| Compound | Space group | Method | Electron-phonon resistivity at 300 K [μΩ-cm] |
|---|---|---|---|
| tetragonal Pr$_{24}$Mg$_7$Bi | P4/mmm | ML-r²SCAN | 153 |